Surrogate-model predictions

ML-HSE06 run on polar orthorhombic HfO2, W on Hf's site next to W on Hf's site (remark: shallow levels aren't counted) finished: -1/-2 level, VBM-referenced = 4.82 eV
surrogate HSE06 run on 4H-SiC, Cl substituting for C with Te at a site normally held by Si as its nearest neighbour (remark: shallow levels aren't counted) finished: +2/+1 level, VBM-referenced = 1.88 eV
estimated HSE06 run on α-quartz SiO2 in P3221, nearest-neighbor pair of a Cr atom at an interstitial site and the Si vacancy (remark: shallow levels aren't counted) finished: transition level above valence band (-1/-2) = 5.01 eV
surrogate HSE06 run on α-Al2O3, Si_Al substitutional defect immediately neighbouring Te occupying one O site (remark: shallow levels aren't counted) finished: transition level above valence band (+3/+2) = 1.29 eV
ML-HSE06 run on HfZrO4 in Pc, W on the Hf sublattice as a nearest neighbour of a single Ag atom replacing Hf, an ordered alloy (remark: shallow levels aren't counted) finished: transition level above valence band (-2/-3) = 4 eV
ML-HSE06 run on monoclinic ZrO2, Cl on O's site next to W on Zr's site (remark: shallow levels aren't counted) finished: transition level above valence band (+5/+3) = 0.19 eV